Wherever a method is named below, the value is a machine-learned estimate of what it would give, not a calculation or measurement. Some random noise has been added.

Based on ML-predicted HSE06, the complex binding energy (sum of the two neutral formation energies minus that of the neutral pair) for one C atom in place of a host Sn atom adjacent to Au substituting for Sn in SnO (P4/nmm) is estimated at 0.0 eV.
For the pair binding strength (energy by which the neutral pair lies below its separate neutral constituents) of H on the Mo sublattice directly beside the Li_Te substitutional defect in monolayer MoTe2, ML-predicted HSE06 yields about 1.7 eV.
Estimated neutral binding energy (referenced to the two isolated neutral defects, positive if pairing is favoured) for W substituting for La next to one Zn atom in an interstitial position in La2O3 (ML-predicted HSE06): about 2.1 eV.
The entry for S substituting for O adjacent to substitutional Sb on the O site in β-Ga2O3 records the ML-predicted HSE06 binding energy (neutral pair relative to its separate neutral parts, positive if bound) as -0.9 eV.
The ML-predicted HSE06 value of the neutral-state binding energy for a complex of a single As atom replacing Se and the Zr-on-Mo substitution at nearest-neighbour separation in monolayer MoSe2 is 0.4 eV.
ML-predicted HSE06 | monolayer WS2 in which the W vacancy has captured an adsorbed Ag atom | defect-pair binding energy (all species neutral, positive for attraction) | about 2.80 eV
The predicted pair binding strength (energy by which the neutral pair lies below its separate neutral constituents) for the V_Zn defect immediately neighbouring an interstitial Na atom in ZnS (F-43m), using ML-predicted HSE06, is 5.04 eV.
In the ML-predicted HSE06 description of S at a site normally held by O as a nearest neighbour of N substituting for O in SiO2, the neutral binding energy (referenced to the two isolated neutral defects, positive if pairing is favoured) is about 0.47 eV.
